Output of a DFT surrogate for real and hypothetical materials (not first-principles results)

Task: estimate the ML model of a dielectric-dependent hybrid with spin–orbit coupling result for the β-(AlxGa1−x)2O3 (x = 0.375)–β-Al0.5In0.25Ga1.25O3 heterointerface, strained to β-AlGaO3 (001) (remark: this method failed a lab check).
Answer: conduction band offset of β-Al0.5In0.25Ga1.25O3 with respect to β-Al0.75Ga1.25O3 -0.55 eV